According to ML-r2SCAN, largely disordered Sc3Ba on amorphous Al2O3 with 2 O/nm² between them (remark: a learned potential made the glass; this method failed a lab check) has an eWF of 3.11 eV.